Learned estimates of DFT results for real and hypothetical materials (not first-principles results)

an ML model of a dielectric-dependent hybrid + spin-orbit coupling run on interface of LaScO₃ with AgNb₀.₂₅Ta₀.₇₅O₃, pseudomorphic on LaInO₃(001) (remark: this method failed a lab check) finished: conduction band offset of AgTa₀.₇₅Nb₀.₂₅O₃ with respect to LaScO₃ = -2.6 eV
an ML model of a dielectric-dependent hybrid + spin-orbit coupling run on interface of SrHf₀.₂₅Zr₀.₇₅O₃ with Pb₀.₅Ba₀.₅TiO₃, pseudomorphic on BiScO₃(001) (remark: this method failed a lab check) finished: conduction band offset of Ba₀.₅Pb₀.₅TiO₃ with respect to SrZr₀.₇₅Hf₀.₂₅O₃ = -2.1 eV